Surrogate-model predictions

ML-estimated r²SCAN+rVV10 run on tetragonal NbTe₄(110) on hexagonal MgB₂(101̄0) finished: work of separation = 1.18 J/m²